Estimates from a network trained on simulations

Calculations on La2Pt2Cu3 (C2/m) with ML-r2SCAN yield an α_s (opaque sample) of 42.9 %.
With ML-r2SCAN+rVV10, we obtain for Sr8As5Te (I-4) an α_s (opaque sample) of 73.8 %.
With ML-r2SCAN, we obtain for Y2Mg2Ga (Ibam) an α_s (opaque sample) of 39.0 %.
With ML-r2SCAN, we obtain for Cu2Sc (C2/m) an α_s (opaque sample) of 40.7 %.